{"formula": "TiGaAl4(310) slab", "sg": "Cmc21", "xc": "ML-r²SCAN", "work function [eV]": 4.20}
{"formula": "Tb2Ge2O7", "sg": "P1", "xc": "ML-HSE", "remark": "4f levels left out", "predicted band gap [eV]": 5.40}
{"formula": "Li8P2Se", "sg": "Immm", "xc": "ML-r2SCAN+rVV10", "effective mass (holes) [m₀]": 0.68}
{"formula": "Te-As-Se glass (26 at.% As and 16 at.% Se, balance Te)", "xc": "ML-HSE", "remark": "a learned potential made the glass", "predicted band gap E_g excluding band-tail states [eV]": 1.39}